# Estimates from a network trained on simulations (not calculations)

Q: What does ML-DFT (r2SCAN) give for a neutral oxygen vacancy defect in Lu₂VAsO₈ (I4₁/a, tetragonal) (O-rich limit)?
A: The defect formation energy is 2.75 eV.

Q: What does ML-HSEsol give for ZrTaCo₂ (P4/mmm, tetragonal)?
A: The E_form is -0.25 eV/atom.

Task: estimate the ML-r2SCAN+rVV10 result for PdCdGa (Pmmm).
Answer: E_form -0.40 eV/atom

Q: What does ML-r2SCAN+rVV10 give for BiAs3S6 (P21/m) (remark: without LO-TO splitting)?
A: The highest phonon wavenumber at q = 0 (without LO–TO splitting) is 369 cm^-1.

Task: estimate the ML-r2SCAN+rVV10 result for a-Li₃₂.₈Ti₁₆.₉O₅₀.₂ (remark: a learned potential made the glass).
Answer: mass density 3.12 g/cc

Q: What does ML-r2SCAN with HSE06 band edges give for substitutional nitrogen on the oxygen site in K₂MgWO₂(PO₄)₂ (P1, triclinic) (remark: further charges may be stable)?
A: The (+/0) level relative to the valence band maximum is 1.28 eV.

Task: estimate the ML-r2SCAN with hybrid band edges result for amorphous La0.5Ti0.5O1.5N0.17 on monolayer WSe2 (remark: a learned potential made the glass; this method failed a lab check).
Answer: conduction band offset (CBO, La₀.₅Ti₀.₅O₁.₅N₀.₁₇ relative to WSe₂) 1.87 eV

Q: What does ML-r2SCAN+rVV10 with HSE06 band edges give for BiOCl(001) (matlockite structure) covered by K(110)?
A: The ΦBn is -0.40 eV.